Machine-learning estimates, not calculations

[surrogate r2SCAN+rVV10] MoSi2(110) (I4/mmm)/WC(10-11) (P-6m2) junction: work per unit area to separate the interface into two free surfaces = 4.54 J/m²
[surrogate r2SCAN+rVV10] Ge2Sb2Te5(0001) (P-3m1)/Li3P(10-10) (P63/mmc) junction: work per unit area to separate the interface into two free surfaces = 0.41 J/m²
[surrogate r2SCAN+rVV10] Nb3S4(11-20) (P63/m)/LaPb3(100) (Pm-3m) junction: work per unit area to separate the interface into two free surfaces = 1.25 J/m²
[surrogate r2SCAN+rVV10] Tm(10-11) (P63/mmc)/TmIn3(110) (Pm-3m) junction: work per unit area to separate the interface into two free surfaces = 2.47 J/m²